ML estimates for known or invented materials.

Q: What does ML-r2SCAN+rVV10 give for amorphous 54.2Nb2O5-32.7Ta2O5-13.1TiO2 (mol%) (remark: a learned potential made the glass)?
A: The density ρ is 5.27 g cm⁻³.

Q: What does ML-r2SCAN+rVV10 give for a-Al0.53Si0.47O1.559N0.117 (remark: a learned potential made the glass)?
A: The density ρ is 2.73 g cm⁻³.

Q: What does ML-r2SCAN+rVV10 give for amorphous 47.7SnO2-38.6SiO2-13.6Ga2O3 (mol%) (remark: a learned potential made the glass)?
A: The density ρ is 4.70 g cm⁻³.

Q: What does ML-r2SCAN+rVV10 give for amorphous Si86Zr9N5 oxynitride with 37% N (remark: a learned potential made the glass)?
A: The density ρ is 2.96 g cm⁻³.

Task: estimate the ML-r2SCAN+rVV10 result for a-Ge56Sb13Te31 (remark: a learned potential made the glass).
Answer: density ρ 5.53 g cm⁻³

Q: What does ML-r2SCAN+rVV10 give for amorphous 68.4SiO2-21.1Y2O3-10.5B2O3 (mol%) (remark: a learned potential made the glass)?
A: The density ρ is 3.31 g cm⁻³.

Q: What does ML-r2SCAN+rVV10 give for a-Ga50As17Te33 (remark: a learned potential made the glass)?
A: The density ρ is 5.37 g cm⁻³.

Task: estimate the ML-r2SCAN+rVV10 result for amorphous 83K2O-10Ta2O5-7La2O3 (mol%) (remark: a learned potential made the glass).
Answer: density ρ 3.90 g cm⁻³

Q: What does ML-r2SCAN+rVV10 give for amorphous Sb28In8Se64 (remark: a learned potential made the glass)?
A: The density ρ is 5.22 g cm⁻³.

Q: What does ML-r2SCAN+rVV10 give for amorphous 48.8SiO2-17.7Li2O-29.3SrO-4.3B2O3 (mol%) (remark: a learned potential made the glass)?
A: The density ρ is 3.07 g cm⁻³.

Task: estimate the ML-r2SCAN+rVV10 result for a-Al0.52Si0.48O1.119N0.414 (remark: a learned potential made the glass).
Answer: density ρ 2.89 g cm⁻³

Task: estimate the ML-r2SCAN+rVV10 result for amorphous Si79Zr21 oxynitride with 15% N (remark: a learned potential made the glass).
Answer: density ρ 2.96 g cm⁻³

Task: estimate the ML-r2SCAN+rVV10 result for amorphous 22Al2O3-39CaO-23.2HfO2-15.9PbO (mol%) (remark: a learned potential made the glass).
Answer: density ρ 5.33 g cm⁻³

Task: estimate the ML-r2SCAN+rVV10 result for amorphous 39Al2O3-23.6Na2O-37.4SiO2 (mol%) (remark: a learned potential made the glass).
Answer: density ρ 2.56 g cm⁻³

Q: What does ML-r2SCAN+rVV10 give for amorphous Ta42Hf32Si26 oxide (remark: a learned potential made the glass)?
A: The density ρ is 6.62 g cm⁻³.

Q: What does ML-r2SCAN+rVV10 give for amorphous 67SiO2-28.3TiO2-4.7Ga2O3 (mol%) (remark: a learned potential made the glass)?
A: The density ρ is 2.68 g cm⁻³.